# A fitted model's guesses (not first-principles results)

Task: estimate the ML-r2SCAN+rVV10 with HSE06 band edges result for the 1L MoSe<sub>2</sub>/Td-WTe<sub>2</sub> interface (remark: this method failed a lab check).
Answer: n-type barrier height 0.84 eV

Task: estimate the ML-r2SCAN+rVV10 with HSE06 band edges result for the 1L WSSe (S side down)/Rh(111) interface (remark: this method failed a lab check).
Answer: n-type barrier height 0.80 eV

Q: What does ML-r2SCAN+rVV10 with HSE06 band edges give for the 1L HfSe<sub>2</sub>/CoSi<sub>2</sub>(110) interface (remark: this method failed a lab check)?
A: The n-type barrier height is 0.30 eV.

Task: estimate the ML-r2SCAN+rVV10 with HSE06 band edges result for monolayer antimonene on Pd(110) (remark: this method failed a lab check).
Answer: n-type barrier height 1.03 eV